Approximate values from a learned model for possibly hypothetical materials (not first-principles results).

| Compound | Space group | System | Theory | Remark | Result |
|---|---|---|---|---|---|
| Cu(111) deposited on Zr-ended SrZrO3(010) | - | - | ML-r2SCAN+rVV10 with HSE06 band edges | - | n-type Schottky barrier 2.1 eV |
| P-3m1 TiTe2(0001) on R-3c Al2O3(0001) | - | - | ML-r2SCAN+rVV10 | this method failed a lab check | W_sep 0.4 J m-2 |
| Ba9ZnSi5Ni6 | P-4m2 | - | ML-r²SCAN | - | plasma energy ħω_p (r2SCAN) 1.9 eV |
| orthorhombic BaSc3TeS4 | Immm | - | ML-r²SCAN | - | bulk resistivity at room temperature 68 micro-ohm cm |
| tetragonal Nb5Ge3 | I4/mcm | (110) surface | ML-r²SCAN | - | specific surface energy 2.3 J m-2 |
| Co2MnSi(110) deposited on GaSe(0001) [P63/mmc], fit 2 | - | - | ML-r2SCAN+rVV10 | this method failed a lab check | W_sep 0.6 J m-2 |
| triclinic NdWO4Br | P-1 | - | ML-r²SCAN | - | elastic shear modulus 20 GPa |
| a-Al0.52Hf0.26Y0.22OxNy (N/(N+O) = 0.45) | - | - | ML-r2SCAN+rVV10 | a learned potential made the glass | energy of formation ΔEf -2.6 eV per atom |